By comparison, the ML-estimated band gap energy of CsSnCl0.31Br2.69 (Pm-3m) is 1.90 electron volts.
Table 1. Selected properties of O4SbTb. ML-estimated band-gap energy: 4.27 electron-volts
Here, Ag6PS4.85O0.15Br has an ML-estimated band gap of 2.09 eV.
IIRC the ML-estimated band gap of Li2Mo0.1Cr0.9O4 is around 2.1 eV.
Lu1.6La0.4O2Se (P-3m1)? ML-estimated band-gap energy is 3.50 eV.
Al3K2NaS6 has an ML-estimated band gap that is 4.5 eV.
Li0.3Cu1.7ZnSnS4 has an ML-estimated band gap of approximately 1.66 eV.
RT ML-estimated band gap of Cs0.7Rb0.3Ce2Ag3Te5: 2.14 eV
ML-estimated fundamental band gap of Sr3Sn(SbSe4)2 at 300 K: 0.87 eV
The material of interest, Cr0.62Zn0.38S2, has an ML-estimated energy gap of 1.26 electron volts.
Cu1.94Pt0.06Te2Cl2S5 (space group P-4)'s room-temperature ML-estimated fundamental band gap is 1.96 eV.
DySe6Y3 is known to have a room-temperature ML-estimated band gap of 1.33 eV.